Every entry in this file is a machine-learned estimate of what the listed functional would return, not a calculated or measured result. Some random noise has been added.

For the work of separation after relaxation for a film of RuAl(110) on α-MoB-type WB(112) with 10.4 Cl atoms per square nanometre at the interface (remark: not checked against measurements), the estimated r2SCAN value is 0.5 J/m².
Evaluating the segregation energy (final minus initial energy as the dopant leaves the semiconductor interior for the best interface site) for an extra Zn atom between lattice sites at the boundary between Si(001) and a film of amorphous SiO2 (remark: an idealized interface; a learned potential made the glass) with estimated r2SCAN gives -0.8 eV.
Evaluating the relaxed separation energy per unit area for Ag(111) in contact with Ti-ended Ti2SC(0001) (211 MAX structure) across an interface containing N at 9.7 atoms per nm² (remark: not checked against measurements) with estimated r2SCAN gives 0.90 J/m².
In estimated HSE06, the binding energy associated with Au at a site normally held by Ge paired with the Ni_Ge substitutional defect at nearest-neighbour distance in SiGe (remark: all defects neutral) is 0.2 eV.
Within the estimated r2SCAN approximation, the solute segregation energy (energy with the dopant at its preferred interface site less that with it in the semiconductor) for O at an interstitial site in the interfacial region of Nb3Pt/Si(110) (remark: an idealized interface) takes the value -0.38 eV.
If estimated r2SCAN is used for Cu(111) on Ti-ended 211 MAX-type Ti2SC(0001) with an amount of Zr equivalent to 0.58 ML trapped beneath the film (remark: not checked against measurements), the resulting relaxed work of separation (impurity left on the energetically preferred surface) is 3.5 J/m2.
Question: For Bi on a host lattice site at the interface of Sn on SiGe(110) (remark: an idealized interface), what is the dopant segregation energy (best interface site relative to the semiconductor interior, negative if the interface is preferred) in estimated r2SCAN? Answer: -1.7 eV.
The estimated HSE06 defect-defect binding energy for a pair of adjacent defects in 3C-SiC comprising the Li_i defect and interstitial Cu (remark: all defects neutral) is 1.0 eV.
System: Ag on the Ga sublattice and substitutional Sb on the P site side by side in zinc-blende GaP; functional: estimated HSE06; binding energy (neutral pair relative to its separate neutral parts, positive if bound): 0.6 eV.
The defect-pair binding energy for BN (F-43m) with one Ti atom in an interstitial position sitting right next to one Nb atom in an interstitial position (remark: all defects neutral), according to estimated HSE06, is about 3.6 eV.
[estimated r2SCAN] The segregation energy per dopant atom for the PtIn2/Si(111) heterointerface hosting one Ga atom in place of a host Si atom (remark: an idealized interface) is -0.82 eV.
For interstitial Mn in the interfacial region of Y5Ge3/Si(001) (remark: an idealized interface), the segregation energy expected from estimated r2SCAN is -2.0 eV.
This section concerns the vacancy-dopant cluster In3BiV in Si (remark: all defects neutral), whose total vacancy-dopant binding energy in estimated HSE06 is 6.6 eV.
